| crystal | space group | system | theory | remark | E(0/-1) - E_VBM [eV] |
|---|---|---|---|---|---|
| Ba2Ra3Br6Cl4F40 | P21, no. 4 | F vacancy | ML-r2SCAN with HSE06 band edges | further charges may be stable | 3.0 |